| Formula | Method | Remark | Formation energy per atom (E_form) [eV atom⁻¹] |
|---|---|---|---|
| amorphous Hf33Al29Y22La16 oxynitride with 38% N | ML-r2SCAN+rVV10 | a learned potential made the glass | -2.8 |